melt-quenched amorphous Al₂₆.₁Zr₈.₄Y₃.₈O₆₁.₇ by ML-r2SCAN with HSE06's shift (remark: a learned potential made the glass; this method failed a lab check) => predicted band gap energy by the Tauc method 5.59 eV
Ga₂O₂(CO₃) in Cmcm by ML-DFT (r2SCAN) => valence-band hole effective mass 2.32 mₑ
Cu₆Ga₂Al(0001) slab in P6̄2m by ML-DFT (r2SCAN) => DFT-r2SCAN adsorption energy of atomic hydrogen -0.18 eV
amorphous Ge23Sb19S58 by ML-r2SCAN+D3 (remark: a learned potential made the glass) => ΔE_form -0.22 eV per atom